Output of a DFT surrogate for real and hypothetical materials (not simulated directly)

Ga3Ni3Ge3Ir3Pd5 in F-43m by ML-r²SCAN → highest magnetic moment on any atom 0.300 μB
NiSe2O7 in P21 by ML-r2SCAN+U → highest magnetic moment on any atom 1.72 μB
V3Ru4Ga in Pmmm by ML-r²SCAN → highest magnetic moment on any atom 0.69 μB
Ca2PtRuO6 in C2/m by ML-GGA-PBEsol → highest magnetic moment on any atom 0.94 μB